1. NbTa/a-ZrO2: ML-DFT-r2SCAN (remark: a learned potential made the glass) unrelaxed work of separation 3.55 J/m²
2. IrRe/a-HfO2: ML-DFT-r2SCAN (remark: a learned potential made the glass) unrelaxed work of separation 2.30 J/m²
3. GaLa on amorphous Al2O3 with 7 O/nm² between them: ML-DFT-r2SCAN (remark: a learned potential made the glass) unrelaxed work of separation 2.68 J/m²
4. crystalline TaLuN2/a-HfSiO4, interfacial oxygen 7 nm⁻²: ML-DFT-r2SCAN (remark: a learned potential made the glass) unrelaxed work of separation 3.40 J/m²
5. largely disordered PtZr on amorphous HfO2: ML-DFT-r2SCAN (remark: a learned potential made the glass) unrelaxed work of separation 3.83 J/m²
6. crystalline Hf3NbN4 on amorphous HfO2: ML-DFT-r2SCAN (remark: a learned potential made the glass) unrelaxed work of separation 2.57 J/m²
7. LuZr/a-Al2O3: ML-DFT-r2SCAN (remark: a learned potential made the glass) unrelaxed work of separation 3.88 J/m²
8. NbIn/a-HfO2: ML-DFT-r2SCAN (remark: a learned potential made the glass) unrelaxed work of separation 0.71 J/m²
9. BiZr/a-Al2O3: ML-DFT-r2SCAN (remark: a learned potential made the glass) unrelaxed work of separation 0.67 J/m²
10. NbSc/a-Al2O3: ML-DFT-r2SCAN (remark: a learned potential made the glass) unrelaxed work of separation 4.12 J/m²
11. crystalline W3HfN4 on amorphous ZrO2 with 2 O/nm² between them: ML-DFT-r2SCAN (remark: a learned potential made the glass) unrelaxed work of separation 3.91 J/m²
12. crystalline AgMo/a-HfO2: ML-DFT-r2SCAN (remark: a learned potential made the glass) unrelaxed work of separation 1.44 J/m²
13. AlY/a-HfSiO4: ML-DFT-r2SCAN (remark: a learned potential made the glass) unrelaxed work of separation 2.32 J/m²
14. largely disordered ReTl/a-HfO2: ML-DFT-r2SCAN (remark: a learned potential made the glass) unrelaxed work of separation 0.59 J/m²
15. crystalline HfVN2/a-HfO2, interfacial oxygen 7 nm⁻²: ML-DFT-r2SCAN (remark: a learned potential made the glass) unrelaxed work of separation 4.32 J/m²
16. crystalline PbRh/a-Al2O3, interfacial oxygen 4.5 nm⁻²: ML-DFT-r2SCAN (remark: a learned potential made the glass) unrelaxed work of separation 1.88 J/m²
17. crystalline HfWN2/a-SiO2: ML-DFT-r2SCAN (remark: a learned potential made the glass) unrelaxed work of separation 0.70 J/m²
18. crystalline Ta3W/a-HfSiO4: ML-DFT-r2SCAN (remark: a learned potential made the glass) unrelaxed work of separation 2.46 J/m²
19. Mo3Cu/a-HfSiO4: ML-DFT-r2SCAN (remark: a learned potential made the glass) unrelaxed work of separation 1.30 J/m²
20. MnHf/a-ZrO2: ML-DFT-r2SCAN (remark: a learned potential made the glass) unrelaxed work of separation 3.98 J/m²
21. MoN/a-HfO2: ML-DFT-r2SCAN (remark: a learned potential made the glass) unrelaxed work of separation 2.42 J/m²
22. Pd3V/a-Al2O3: ML-DFT-r2SCAN (remark: a learned potential made the glass) unrelaxed work of separation 1.26 J/m²
23. Ir3Re/a-Al2O3: ML-DFT-r2SCAN (remark: a learned potential made the glass) unrelaxed work of separation 1.57 J/m²
24. HfPd on amorphous Al2O3: ML-DFT-r2SCAN (remark: a learned potential made the glass) unrelaxed work of separation 2.71 J/m²